Surrogate-model predictions

estimated r2SCAN+rVV10 predicts that the monoclinic TiS3(001)/scheelite CaWO4(001) interface has an interface separation energy of 0.25 J m-2.

estimated r2SCAN+rVV10 gives the orthorhombic YSi(010)/fcc Co(100) interface an interface separation energy of 2.34 J m-2.

estimated r2SCAN+rVV10 gives the orthorhombic Pd3Te2(010)/α-Pt2Si(112) interface an interface separation energy of 2.32 J m-2.

estimated r2SCAN+rVV10 predicts that Pnma LaBO3(100) on C2/m Gd3BiO3(20-1) has an interface separation energy of 1.55 J m-2.